Estimated by a model fitted to DFT

When As in place of one N atom paired with Cu replacing a Ga atom in wurtzite GaN in P63mc is calculated with ML-predicted HSE06, the equilibrium binding energy at the conduction band's bottom is 0.43 eV.